Machine-learning estimates for materials that may not exist (not first-principles results)

AgNi/Al2O3 gate stack by ML-DFT-r2SCAN (remark: a learned potential made the glass) => work of separation with slabs frozen at the interface geometry 0.62 J/m2